Properties predicted by machine learning for possibly hypothetical materials (not first-principles results):

ordered Sr2Sn0.125Si0.875O4 (space group #1) was studied in ML-r2SCAN+rVV10, quasi-harmonic to first order, where its αV/3 at 300 K (r2SCAN) equals 9.7 10⁻⁶/K.
Ba3Fe2Co4Pt3C4 (space group #123) was studied in ML-r2SCAN, quasi-harmonic to first order, where its αV/3 at 300 K (r2SCAN) equals 10.5 10⁻⁶/K.
Within ML-r2SCAN, quasi-harmonic to first order, BaScIO6 (space group #149) is found to have an αV/3 at 300 K (r2SCAN) of 6.5 10⁻⁶/K.
CaAu2Cd (space group #225) was studied in ML-r2SCAN, quasi-harmonic to first order, where its αV/3 at 300 K (r2SCAN) equals 24.0 10⁻⁶/K.
Within ML-r2SCAN, quasi-harmonic to first order, Mn2Fe3Sc4 (space group I4/mmm) is found to have an αV/3 at 300 K (r2SCAN) of 12.1 10⁻⁶/K.
Within ML-r2SCAN, quasi-harmonic to first order, Ga2GeS (space group #122) is found to have an αV/3 at 300 K (r2SCAN) of 8.9 10⁻⁶/K.
CsRh3Pb4Se2S7 (space group #2) was studied in ML-r2SCAN+rVV10, where its average linear thermal expansion coefficient at 300 K equals 13.5 10⁻⁶/K.
Within ML-r2SCAN, quasi-harmonic to first order, Hf2Tc3Ga (space group #166) is found to have an αV/3 at 300 K (r2SCAN) of 6.7 10⁻⁶/K.
Within ML-r2SCAN+rVV10, quasi-harmonic to first order, Rb2TiAs2 (space group #72) is found to have an αV/3 at 300 K (r2SCAN) of 19.5 10⁻⁶/K.
BaSr3In2S8 (space group Fd-3m) was studied in ML-r2SCAN, quasi-harmonic to first order, where its αV/3 at 300 K (r2SCAN) equals 9.6 10⁻⁶/K.
ZnW (space group #227) was studied in ML-DFT (r2SCAN), where its average linear thermal expansion coefficient at 300 K equals 9.0 10⁻⁶/K.
Within ML-r2SCAN, quasi-harmonic to first order, Hf2InC (space group P63/mmc) is found to have an αV/3 at 300 K (r2SCAN) of 7.0 10⁻⁶/K.
Al5B6 (space group #65) was studied in ML-DFT (r2SCAN), where its average linear thermal expansion coefficient at 300 K equals 9.6 10⁻⁶/K.
Ni14AlGe (space group P4/mmm) was studied in ML-r2SCAN, quasi-harmonic to first order, where its αV/3 at 300 K (r2SCAN) equals 11.7 10⁻⁶/K.
Within ML-DFT (r2SCAN), ZnAl4As4Te (space group #160) is found to have an average linear thermal expansion coefficient at 300 K of 5.4 10⁻⁶/K.
Within ML-r2SCAN+rVV10, quasi-harmonic to first order, Y6SbP2Te3 (space group C2/m) is found to have an αV/3 at 300 K (r2SCAN) of 10.6 10⁻⁶/K.
Within ML-DFT (r2SCAN), Zr5CuSb3 (space group P63/mcm) is found to have an average linear thermal expansion coefficient at 300 K of 9.5 10⁻⁶/K.
Within ML-r2SCAN, quasi-harmonic to first order, sodium azide (space group #140) is found to have an αV/3 at 300 K (r2SCAN) of 40.1 10⁻⁶/K.
zinc fluoride (space group #136) was studied in ML-DFT (r2SCAN), where its average linear thermal expansion coefficient at 300 K equals 10.8 10⁻⁶/K.
Within ML-r2SCAN+rVV10, quasi-harmonic to first order, Al2SeS2 (space group #12) is found to have an αV/3 at 300 K (r2SCAN) of 11.7 10⁻⁶/K.
La3SmCo (space group Pm-3m) was studied in ML-r2SCAN, quasi-harmonic to first order, where its αV/3 at 300 K (r2SCAN) equals 9.0 10⁻⁶/K.
Within ML-r2SCAN, quasi-harmonic to first order, NaB3 (space group #205) is found to have an αV/3 at 300 K (r2SCAN) of 10.6 10⁻⁶/K.
Within ML-r2SCAN, quasi-harmonic to first order, Ni4As6O13 (space group #217) is found to have an αV/3 at 300 K (r2SCAN) of 5.3 10⁻⁶/K.
Within ML-r2SCAN, quasi-harmonic to first order, ordered MgAl0.8Ga1.2O4 (space group #156) is found to have an αV/3 at 300 K (r2SCAN) of 5.4 10⁻⁶/K.
Cu6B3CN4 (space group P3m1) was studied in ML-r2SCAN, quasi-harmonic to first order, where its αV/3 at 300 K (r2SCAN) equals 7.8 10⁻⁶/K.
Within ML-r2SCAN, quasi-harmonic to first order, NiSiFeS4 (space group #74) is found to have an αV/3 at 300 K (r2SCAN) of 9.2 10⁻⁶/K.
Within ML-r2SCAN, quasi-harmonic to first order, BaCrO3 (space group #221) is found to have an αV/3 at 300 K (r2SCAN) of 12.4 10⁻⁶/K.
Within ML-r2SCAN, quasi-harmonic to first order, strontium bromapatite (Sr5(PO4)3Br) is found to have an αV/3 at 300 K (r2SCAN) of 13.3 10⁻⁶/K.
PtGe (space group Pnma) was studied in ML-DFT (r2SCAN), where its average linear thermal expansion coefficient at 300 K equals 11.6 10⁻⁶/K.
Y7AlVNi14B17 (space group #143) was studied in ML-r2SCAN, quasi-harmonic to first order, where its αV/3 at 300 K (r2SCAN) equals 8.2 10⁻⁶/K.
Bi21AsSe11 (space group R-3m) was studied in ML-r2SCAN, quasi-harmonic to first order, where its αV/3 at 300 K (r2SCAN) equals 14.3 10⁻⁶/K.
Within ML-DFT (r2SCAN), WZnP2 (space group #194) is found to have an average linear thermal expansion coefficient at 300 K of 8.3 10⁻⁶/K.